Properties predicted by machine learning for real and hypothetical materials (not first-principles results)

| crystal | symmetry | case | functional | surface energy [J/m2] |
|---|---|---|---|---|
| LaHF2 | Fm-3m | (331) surface plane | ML-r2SCAN | 0.5 |
| Mo2TeO7 | P1 | (010) surface plane | ML-r2SCAN+rVV10 | 0.5 |